At the ML-r2SCAN with HSE06 band edges level, an YIr₂ contact on GaN(000-1) (remark: this method failed a lab check) shows an Ec − EF at the interface of 0.29 eV.
According to ML-DFT (LDA), AuCd₄Hf₆InO₃ [P1, triclinic] has a shear modulus of elasticity of 56 GPa.
According to ML-DFT (r2SCAN), the (101) surface of LiY2HO3 [Immm] (from the bulk band edges) has an ionization potential of 5.00 eV.
According to ML-DFT (r2SCAN), the (001) surface of Ag8VAl2 [P21/m] has a surface energy per unit area of 1.01 J/m2.
At the ML-DFT (r2SCAN) level, As₂Ru₅Ti₂Zn [P4/mbm, tetragonal] shows a plasma energy of 2.50 eV.
According to ML-hybrid DFT (HSE06), the Cl₃HMn(011) surface [P-1, triclinic] (from the bulk band edges) has an ionization potential of 7.96 eV.
According to ML-DFT (r2SCAN), K2Cd(SeO3)2 [R-3m] has a hole effective mass of 7.9 m0.
According to ML-r2SCAN+D4, PoTe [Cmcm] has a shear modulus of elasticity of 11.1 GPa.